# A fitted model's guesses for materials that may not exist (not calculations)

When Zr3AsSe3 in P21/m is calculated with ML-DFT-PBEsol, the shear modulus G is 46.3 GPa.